## BaLaSiZn [No. 216]
ML-r2SCAN+rVV10 results
upper limit of the phonon spectrum: 220 cm-1

## Ba₃Ta₂VBe₉ [No. 164]
ML-r2SCAN+U results
upper limit of the phonon spectrum: 699 cm-1

## Cu₂HgGeTe₄ [No. 82]
ML-r2SCAN+rVV10 results
upper limit of the phonon spectrum: 221 cm-1

## ScTi₃C₄ [No. 221]
ML-r2SCAN meta-GGA results
upper limit of the phonon spectrum: 711 cm-1